Q: What does ML-HSE06 + spin-orbit coupling give for an In0.4375Al0.5625As0.875P0.125/GaAs1−xSbx (x = 0.9375) heterostructure, pseudomorphic on Ge(001) (remark: this method failed a lab check)?
A: The conduction band offset Ec(GaAs0.0625Sb0.9375) − Ec(In0.4375Al0.5625As0.875P0.125) is 0.00 eV.

Q: What does ML-HSE06 + spin-orbit coupling give for a CdS1−xSex (x = 0.5)/InxGa1−xP (x = 0.625) heterostructure, pseudomorphic on In0.375Al0.625As(001) (remark: this method failed a lab check)?
A: The conduction band offset Ec(In0.625Ga0.375P) − Ec(CdS0.5Se0.5) is 0.47 eV.

Task: estimate the ML-HSE06 + spin-orbit coupling result for In0.9375Al0.0625As0.6875Sb0.3125/In0.4375Al0.375Ga0.1875Sb on In0.25Al0.75As(001) (remark: this method failed a lab check).
Answer: conduction band offset Ec(In0.4375Al0.375Ga0.1875Sb) − Ec(In0.9375Al0.0625As0.6875Sb0.3125) 0.63 eV

Task: estimate the ML-HSE06 + spin-orbit coupling result for InAs0.1875P0.8125/InAs0.125P0.875 on InP(001) (remark: this method failed a lab check).
Answer: conduction band offset Ec(InAs0.125P0.875) − Ec(InAs0.1875P0.8125) 0.03 eV

Q: What does ML-HSE06 + spin-orbit coupling give for a Hg0.5Zn0.3125Mg0.1875Se/ZnTe heterostructure, pseudomorphic on In0.4375Ga0.5625As(001) (remark: this method failed a lab check)?
A: The conduction band offset Ec(ZnTe) − Ec(Hg0.5Zn0.3125Mg0.1875Se) is 1.63 eV.

Q: What does ML-HSE06 + spin-orbit coupling give for InAs0.75Sb0.25/In0.5Al0.5As on GaSb(001) (remark: this method failed a lab check)?
A: The conduction band offset Ec(In0.5Al0.5As) − Ec(InAs0.75Sb0.25) is 0.55 eV.

Task: estimate the ML-HSE06 + spin-orbit coupling result for an In0.5625Ga0.4375As0.0625Sb0.9375/ZnxMg1−xTe (x = 0.6875) heterostructure, pseudomorphic on In0.625Al0.375As(001) (remark: this method failed a lab check).
Answer: conduction band offset Ec(Zn0.6875Mg0.3125Te) − Ec(In0.5625Ga0.4375As0.0625Sb0.9375) 0.76 eV

Task: estimate the ML-HSE06 + spin-orbit coupling result for an InxAl1−xP (x = 0.6875)/Cd0.375Mg0.625S0.125Se0.6875Te0.1875 heterostructure, pseudomorphic on Cd0.375Mg0.625S0.125Se0.6875Te0.1875(001) (remark: this method failed a lab check).
Answer: conduction band offset Ec(Cd0.375Mg0.625S0.125Se0.6875Te0.1875) − Ec(In0.6875Al0.3125P) 0.01 eV

Task: estimate the ML-HSE06 + spin-orbit coupling result for Al0.9375Ga0.0625As0.9375Sb0.0625/In0.5Al0.5As0.75Sb0.25 on AlAs0.25Sb0.75(110) (remark: this method failed a lab check).
Answer: conduction band offset Ec(In0.5Al0.5As0.75Sb0.25) − Ec(Al0.9375Ga0.0625As0.9375Sb0.0625) -0.11 eV

Q: What does ML-HSE06 + spin-orbit coupling give for a Si1−xGex (x = 0.78125)/Co heterostructure, pseudomorphic on Si0.25Ge0.75(001) (remark: this method failed a lab check)?
A: The conduction band offset Ec(Co) − Ec(Si0.21875Ge0.78125) is -0.02 eV.

Q: What does ML-HSE06 + spin-orbit coupling give for an InxGa1−xP (x = 0.5)/InxAl1−xAs (x = 0.75) heterostructure, pseudomorphic on InP(001) (remark: this method failed a lab check)?
A: The conduction band offset Ec(In0.75Al0.25As) − Ec(In0.5Ga0.5P) is -0.31 eV.

Task: estimate the ML-HSE06 + spin-orbit coupling result for an InxGa1−xP (x = 0.5625)/Al0.375Ga0.625As0.375P0.625 heterostructure, pseudomorphic on GaP(001) (remark: this method failed a lab check).
Answer: conduction band offset Ec(Al0.375Ga0.625As0.375P0.625) − Ec(In0.5625Ga0.4375P) 0.00 eV

Task: estimate the ML-HSE06 + spin-orbit coupling result for an AlxGa1−xAs (x = 0.125)/In0.4375Al0.375Ga0.1875As heterostructure, pseudomorphic on GaAs(110) (remark: this method failed a lab check).
Answer: conduction band offset Ec(In0.4375Al0.375Ga0.1875As) − Ec(Al0.125Ga0.875As) -0.06 eV

Task: estimate the ML-HSE06 + spin-orbit coupling result for GaAs/In0.375Al0.625P on In0.375Al0.625As0.375P0.625(110) (remark: this method failed a lab check).
Answer: conduction band offset Ec(In0.375Al0.625P) − Ec(GaAs) 0.19 eV

Q: What does ML-HSE06 + spin-orbit coupling give for an InxGa1−xAs (x = 0.5625)/GaAs1−xSbx (x = 0.5) heterostructure, pseudomorphic on In0.5Al0.5As(001) (remark: this method failed a lab check)?
A: The conduction band offset Ec(GaAs0.5Sb0.5) − Ec(In0.5625Ga0.4375As) is 0.50 eV.

Q: What does ML-HSE06 + spin-orbit coupling give for Zn0.0625Cd0.9375Te/CdS0.1875Te0.8125 on CdTe(001) (remark: this method failed a lab check)?
A: The conduction band offset Ec(CdS0.1875Te0.8125) − Ec(Zn0.0625Cd0.9375Te) is -0.23 eV.

Task: estimate the ML-HSE06 + spin-orbit coupling result for an InxGa1−xP (x = 0.5)/GaAs1−xSbx (x = 0.1875) heterostructure, pseudomorphic on GaAs(001) (remark: this method failed a lab check).
Answer: conduction band offset Ec(GaAs0.8125Sb0.1875) − Ec(In0.5Ga0.5P) -0.18 eV

Task: estimate the ML-HSE06 + spin-orbit coupling result for an InxGa1−xAs (x = 0.6875)/In0.125Al0.8125Ga0.0625As0.625Sb0.375 heterostructure, pseudomorphic on GaAs(110) (remark: this method failed a lab check).
Answer: conduction band offset Ec(In0.125Al0.8125Ga0.0625As0.625Sb0.375) − Ec(In0.6875Ga0.3125As) 0.45 eV

Task: estimate the ML-HSE06 + spin-orbit coupling result for a Si1−xGex (x = 0.65625)/Al0.5Ga0.5As0.75Sb0.25 heterostructure, pseudomorphic on Si0.75Ge0.25(001) (remark: this method failed a lab check).
Answer: conduction band offset Ec(Al0.5Ga0.5As0.75Sb0.25) − Ec(Si0.34375Ge0.65625) 0.09 eV

Q: What does ML-HSE06 + spin-orbit coupling give for Zn0.4375Cd0.5625Se/In0.3125Al0.6875As on InP(001) (remark: this method failed a lab check)?
A: The conduction band offset Ec(In0.3125Al0.6875As) − Ec(Zn0.4375Cd0.5625Se) is 0.67 eV.

Q: What does ML-HSE06 + spin-orbit coupling give for an In0.6875Ga0.3125As0.75P0.25/InxAl1−xAs (x = 0.9375) heterostructure, pseudomorphic on GaAs0.0625Sb0.9375(001) (remark: this method failed a lab check)?
A: The conduction band offset Ec(In0.9375Al0.0625As) − Ec(In0.6875Ga0.3125As0.75P0.25) is -0.05 eV.

Task: estimate the ML-HSE06 + spin-orbit coupling result for an InSb/In0.875Ga0.125P0.4375Sb0.5625 heterostructure, pseudomorphic on AlSb(001) (remark: this method failed a lab check).
Answer: conduction band offset Ec(In0.875Ga0.125P0.4375Sb0.5625) − Ec(InSb) -0.26 eV

Task: estimate the ML-HSE06 + spin-orbit coupling result for an InxAl1−xSb (x = 0.75)/In0.9375Al0.0625As0.6875Sb0.3125 heterostructure, pseudomorphic on InAs0.6875Sb0.3125(001) (remark: this method failed a lab check).
Answer: conduction band offset Ec(In0.9375Al0.0625As0.6875Sb0.3125) − Ec(In0.75Al0.25Sb) -0.85 eV

Q: What does ML-HSE06 + spin-orbit coupling give for In0.4375Ga0.5625As/Si on InP(001) (remark: this method failed a lab check)?
A: The conduction band offset Ec(Si) − Ec(In0.4375Ga0.5625As) is -0.18 eV.

Q: What does ML-HSE06 + spin-orbit coupling give for an AlxGa1−xAs (x = 0.375)/InxAl1−xAs (x = 0.5625) heterostructure, pseudomorphic on AlAs0.75P0.25(001) (remark: this method failed a lab check)?
A: The conduction band offset Ec(In0.5625Al0.4375As) − Ec(Al0.375Ga0.625As) is -0.33 eV.

Q: What does ML-HSE06 + spin-orbit coupling give for an InxAl1−xAs (x = 0.0625)/In0.3125Al0.6875As0.875Sb0.125 heterostructure, pseudomorphic on GaAs0.875Sb0.125(001) (remark: this method failed a lab check)?
A: The conduction band offset Ec(In0.3125Al0.6875As0.875Sb0.125) − Ec(In0.0625Al0.9375As) is 0.10 eV.

Q: What does ML-HSE06 + spin-orbit coupling give for a GaAs1−xSbx (x = 0.6875)/In0.8125Ga0.1875As0.1875P0.8125 heterostructure, pseudomorphic on GaAs(001) (remark: this method failed a lab check)?
A: The conduction band offset Ec(In0.8125Ga0.1875As0.1875P0.8125) − Ec(GaAs0.3125Sb0.6875) is -0.33 eV.

Task: estimate the ML-HSE06 + spin-orbit coupling result for an Al0.75Ga0.25As0.9375P0.0625/In0.0625Al0.25Ga0.6875As heterostructure, pseudomorphic on InP(001) (remark: this method failed a lab check).
Answer: conduction band offset Ec(In0.0625Al0.25Ga0.6875As) − Ec(Al0.75Ga0.25As0.9375P0.0625) -0.26 eV

Q: What does ML-HSE06 + spin-orbit coupling give for a GaAs/AlSb heterostructure, pseudomorphic on GaAs(110) (remark: this method failed a lab check)?
A: The conduction band offset Ec(AlSb) − Ec(GaAs) is -0.17 eV.

Q: What does ML-HSE06 + spin-orbit coupling give for Al0.5Ga0.5As0.5625Sb0.4375/In0.25Al0.625Ga0.125As on InP(001) (remark: this method failed a lab check)?
A: The conduction band offset Ec(In0.25Al0.625Ga0.125As) − Ec(Al0.5Ga0.5As0.5625Sb0.4375) is -0.23 eV.

Q: What does ML-HSE06 + spin-orbit coupling give for a Si1−xGex (x = 0.25)/AlAs1−xPx (x = 0.4375) heterostructure, pseudomorphic on Si(001) (remark: this method failed a lab check)?
A: The conduction band offset Ec(AlAs0.5625P0.4375) − Ec(Si0.75Ge0.25) is -0.01 eV.

Q: What does ML-HSE06 + spin-orbit coupling give for an In0.25Ga0.75As0.6875Sb0.3125/InxGa1−xAs (x = 0.25) heterostructure, pseudomorphic on InP(001) (remark: this method failed a lab check)?
A: The conduction band offset Ec(In0.25Ga0.75As) − Ec(In0.25Ga0.75As0.6875Sb0.3125) is -0.14 eV.